None of the values below was calculated or measured; each is a machine-learned estimate of what the named method would yield. Some random noise has been added.

We consider the first-neighbour pair formed by Al on the Si sublattice and the Cu_Ge substitutional defect in SiGe, ordered as zinc blende (the real alloy is random) (remark: all defects neutral), for which the ML-HSE06 defect-pair binding energy is 0.3 eV.
Estimated defect binding energy (pair and separate parts all uncharged, positive means bound) for Ge (Fd-3m) with a single As atom replacing Ge sitting right next to an extra Zn atom between lattice sites (ML-HSE06): 0.6 eV.
In the case of the complex formed when the W_i defect joins a cluster of two Sn substituted next to a vacancy in germanium, the sequential binding energy (energy with which the preformed neutral cluster holds one further neutral interstitial) from ML-HSE06 is 2.5 eV.
Applied to the nearest-neighbour pair of Br occupying one Ge site and one Sb atom in place of a host Ge atom in germanium, ML-HSE06 gives the binding energy (separated minus paired, all defects neutral) as about 1.4 eV.
As for an interstitial H atom attached to a single Al2V defect in Si (Fd-3m) (remark: all defects neutral), the stepwise interstitial binding energy with ML-HSE06 comes out at 2.5 eV.
What does ML-HSE06 give for the binding energy (neutral pair relative to its separate neutral parts, positive if bound) of Ni on a host lattice site in the first coordination shell of substitutional Te on the Ge site in Ge? 2.30 eV.
For F at an interstitial site and P on the Si sublattice in adjacent positions in the SiGe, ordered as zinc blende (the real alloy is random) lattice (remark: all defects neutral), ML-HSE06 gives the binding energy as 1.5 eV.
The ML-HSE06 prediction for the pair binding energy of germanium with one vanadium atom in place of a host Ge atom sitting right next to the Ca_Ge substitutional defect (remark: all defects neutral) is about 2.2 eV.
When a complex of As occupying one Ge site and a single Au atom replacing Ge at nearest-neighbour separation in Ge (Fd-3m) (remark: all defects neutral) is treated with ML-HSE06, the defect-pair binding energy is about 0.86 eV.
For an extra Sc atom between lattice sites with one vanadium atom in place of a host Si atom as its nearest neighbour in SiGe, the ML-HSE06 neutral binding energy (referenced to the two isolated neutral defects, positive if pairing is favoured) is 1.8 eV.
When a single Ru atom replacing Ge as a nearest neighbour of H occupying one Si site in SiGe, ordered as zinc blende (the real alloy is random) is treated with ML-HSE06, the binding energy (neutral pair relative to its separate neutral parts, positive if bound) is 1.5 eV.
Using ML-HSE06, we find that the pairing energy (isolated neutral defects minus neutral pair, positive if bound) for Cl on a host lattice site and Pt at an interstitial site on neighbouring sites in silicon is 2.1 eV.
Note on the nearest-neighbour configuration of Fe substituting for Si and Ta at an interstitial site in SiGe: pair dissociation energy (energy needed to split the neutral pair into isolated neutral defects) with ML-HSE06 is about 2.4 eV.
Using ML-HSE06, we find that the capture energy (drop in energy on adding one neutral interstitial to the neutral cluster) for the complex formed when interstitial Ti joins a vacant site bordered by one S in substitutional positions in germanium is 3.6 eV.
The short answer is that the ML-HSE06 interstitial-to-cluster binding energy for interstitial Cl held at the dopant-decorated vacancy Bi4V in Ge (remark: all defects neutral) is 1.0 eV.
Checked the ML-HSE06 total vacancy-dopant binding energy for a vacant site bordered by one Sb and two Zn in substitutional positions in silicon (remark: all defects neutral) and got about 5.3 eV.
With ML-HSE06, the defect-pair binding energy (all species neutral, positive for attraction) for the nearest-neighbour pair of the Li-on-Ge substitution and one Ag atom in place of a host Si atom in SiGe, ordered as zinc blende (the real alloy is random) is 1.4 eV.
